A fitted model's guesses (not first-principles results)

When the calcium aluminum oxide Ca3Al2O6 [R-3] is calculated with ML-r2SCAN shifted to the HSE06 gap, the refractive index at 589 nm (along c) is 1.7.
We ran ML-r2SCAN shifted to the HSE06 gap on MgOSSr [Cmcm] and found that its refractive index at 589 nm (along c) is 2.0.
When Ho3La6PSe15 [C2/m] is calculated with ML-r2SCAN shifted to the HSE06 gap, the refractive index at 589 nm (along c) is 3.2.
When K3Ce3US8 [C2/m] is calculated with ML-r2SCAN+rVV10 shifted to the HSE06 gap, the refractive index at 589 nm (along c) is 2.0.
We ran ML-r2SCAN+U shifted to the HSE06 gap on Cs2MnU3O12 [R-3m] and found that its refractive index at 589 nm (along c) is 2.2.
We ran ML-r2SCAN+U shifted to the HSE06 gap on FrBaF3 [P63/mmc] and found that its refractive index at 589 nm (along c) is 1.5.
When Ag5Cl2S4V [Amm2] is calculated with ML-r2SCAN shifted to the HSE06 gap, the refractive index at 589 nm (along c) is 3.3.
We ran ML-r2SCAN shifted to the HSE06 gap on the gallium molybdenum oxide GaMoO3 [R-3] and found that its refractive index at 589 nm (along c) is 2.3.
We ran ML-r2SCAN shifted to the HSE06 gap on C2KLi2NpO10Yb [C2/c] and found that its refractive index at 589 nm (along c) is 1.7.
We ran ML-r2SCAN shifted to the HSE06 gap on the barium magnesium vanadium oxide BaMg2V2O8 [Ibca] and found that its refractive index at 589 nm (along c) is 2.0.
When BaFeMnO9Pu2Rb2 [I4/mmm] is calculated with ML-r2SCAN shifted to the HSE06 gap, the refractive index at 589 nm (along c) is 2.3.
We ran ML-r2SCAN+rVV10 shifted to the HSE06 gap on the calcium bromide CaBr2 [P-3m1] and found that its refractive index at 589 nm (along c) is 1.8.